Estimates for ideal, clean interfaces

* Sr2Nb5O9(001) deposited on CrB(010): estimated r2SCAN+rVV10 ideal work of separation (W_sep) 4.13 J/m2
* Pa-3 RuTe2(111) on R-3m TlBiTe2(0001): estimated r2SCAN+rVV10 ideal work of separation (W_sep) 0.67 J/m2
* YOF(0001)–Ga(010) interface: estimated r2SCAN+rVV10 (remark: this method failed a lab check: a work of adhesion's change between two substrates) separation work 0.28 J/m2
* RbTbSe2(10-14) deposited on SrMg2Bi2(0001): estimated r2SCAN+rVV10 ideal work of separation (W_sep) 0.67 J/m2
* KSmS2(10-14) deposited on Ba3TiS5(001): estimated r2SCAN+rVV10 ideal work of separation (W_sep) 0.58 J/m2
* Os(10-11) deposited on GdNbO4(010): estimated r2SCAN+rVV10 (remark: this method failed a lab check: work of separation) ideal work of separation (W_sep) 1.48 J/m2
* Cu(111) deposited on Nb3Pt(110): estimated r2SCAN+rVV10 ideal work of separation (W_sep) 3.63 J/m2
* DyH2(111) deposited on ZrS2(0001): estimated r2SCAN+rVV10 (remark: this method failed a lab check: work of separation) ideal work of separation (W_sep) 1.67 J/m2
* Co-terminated CoSi(111)–Al(001) interface: estimated r2SCAN+rVV10 (remark: this method has passed no lab check, and failed one on pairs that react) separation work 2.71 J/m2
* P63/mmc ScTe(10-10) on Pnma ZrPtGe(001): estimated r2SCAN+rVV10 ideal work of separation (W_sep) 1.56 J/m2
* Ir(110) deposited on MoP2(010): estimated r2SCAN+rVV10 ideal work of separation (W_sep) 3.7 J/m2
* LiZn(111) deposited on δ-NbN(100): estimated r2SCAN+rVV10 ideal work of separation (W_sep) 1.43 J/m2